Machine-learning estimates, not calculations

| Formula | Functional | Remark | Work of separation [J/m²] |
|---|---|---|---|
| Pm-3m LuMg(110) on R32 Ni3Se2(01-12) | estimated r2SCAN+rVV10 | - | 2.8 |
| Hf5Ge3(10-10) [P63/mcm] on top of lanthanum tantalate (100) [P21/c] | estimated r2SCAN+rVV10 | this method failed a lab check: work of separation | 2 |
| lanthanum oxide (110) [Ia-3] on top of lanthanum scandate (100) [Pnma] | estimated r2SCAN+rVV10 | - | 1.6 |
| strontium yttrium oxide (100) [Pnma] on top of strontium fluoride (111) [Fm-3m] | estimated r2SCAN+rVV10 | - | 0.5 |
| CuAl(10-1) [C2/m] on top of dicalcium stannide (001) [Pnma] | estimated r2SCAN+rVV10 | this method failed a lab check: work of separation | 1.7 |
| discandium carbide (10-10) [P-3m1] on top of copper aluminum oxide (11-20) [R-3m] | estimated r2SCAN+rVV10 | this method failed a lab check: work of separation | 1.7 |
| calcium iodide (0001) [P-3m1] on top of calcium tungstate (112) [I41/a] | estimated r2SCAN+rVV10 | - | 0.2 |
| scandium diboride (10-11) [P6/mmm] on top of copper indium diselenide (101) [I-42d] | estimated r2SCAN+rVV10 | this method failed a lab check: work of separation | 1.9 |
| rhenium(10-11) [P63/mmc] on top of RbHoS2(10-11) [R-3m] | estimated r2SCAN+rVV10 | this method failed a lab check: work of separation | 1.5 |
| Pm-3m ScPd3(100) on I41/a SrMoO4(001) | estimated r2SCAN+rVV10 | this method failed a lab check: work of separation | 1.4 |
| iridium oxide (110) [P42/mnm] on top of dysprosium dihydride (111) [Fm-3m] | estimated r2SCAN+rVV10 | - | 4.1 |
| chromium aluminum carbide (0001) [P63/mmc] on top of Ge2As2Te5(0001) [P-3m1] | estimated r2SCAN+rVV10 | this method failed a lab check: work of separation | 2.3 |
| bismuth oxyselenide (112) [I4/mmm] on top of indium monoselenide (0001) [P63/mmc] | estimated r2SCAN+rVV10 | - | 0.3 |
| yttrium dihydride (110) [Fm-3m] on top of copper aluminum disulfide (110) [I-42d] | estimated r2SCAN+rVV10 | this method failed a lab check: work of separation | 1.5 |
| scandium(0001) on top of rhenium diboride (10−10) | estimated r2SCAN+rVV10 | this method has passed no lab check, and failed one on pairs that react | 5 |
| copper(100) [Fm-3m] on top of LaZn5(10-10) [P6/mmm] | estimated r2SCAN+rVV10 | - | 2.8 |
| ScRh3(100) [Pm-3m] on top of bismuth(0001) [R-3m] | estimated r2SCAN+rVV10 | - | 2.3 |
| Pd3Te2(010) [Cmcm] on top of lithium chloride (100) [Fm-3m] | estimated r2SCAN+rVV10 | this method failed a lab check: work of separation | 0.4 |
| palladium silicide (10-10) [P-62m] on top of yttrium oxyorthogermanate (10-1) [C2/c] | estimated r2SCAN+rVV10 | this method failed a lab check: work of separation | 1.1 |
| bismuth ruthenate (111) [Fd-3m] on top of LiGa(111) [Fd-3m] | estimated r2SCAN+rVV10 | - | 2.2 |
| cobalt(0001) [P63/mmc] on top of LaGa2(0001) [P6/mmm] | estimated r2SCAN+rVV10 | - | 3.5 |
| zinc(10-10) [P63/mmc] on top of gallium fluoride (01-12) [R-3c] | estimated r2SCAN+rVV10 | this method failed a lab check: work of separation | 0.6 |
| Pm-3m LiTl(110) on Im-3m W(111) | estimated r2SCAN+rVV10 | - | 2.5 |
| V3B4(001) [Immm] on top of ZrRu(100) [Pm-3m] | estimated r2SCAN+rVV10 | - | 5.2 |
| P-31m PbSb2O6(10-12) on Pna21 ZnGeN2(010) | estimated r2SCAN+rVV10 | - | 1.8 |
| I4/mcm Pt3Ge(211) on P63mc AlN(10-10) | estimated r2SCAN+rVV10 | this method failed a lab check: work of separation | 2.5 |
| Co2Al9(101) [P21/c] on top of CaMg2Bi2(0001) [P-3m1] | estimated r2SCAN+rVV10 | this method failed a lab check: work of separation | 1.4 |
| Pnma PbBr2(001) on F-43m AgI(111)A | estimated r2SCAN+rVV10 | - | 0.3 |
| sodium(100) [Im-3m] on top of KHoS2(10-14) [R-3m] | estimated r2SCAN+rVV10 | this method failed a lab check: work of separation | 0.7 |
| Pm-3n Nb3Ge(100) on I4/mmm Ba2ZrS4(001) | estimated r2SCAN+rVV10 | this method failed a lab check: work of separation | 1.8 |
| Cmcm TiSi2(010) on P4/mbm Ta3B2(111) | estimated r2SCAN+rVV10 | - | 4.3 |
| MnIr(110) [P4/mmm] on top of zirconium(10-11) [P63/mmc] | estimated r2SCAN+rVV10 | - | 4.5 |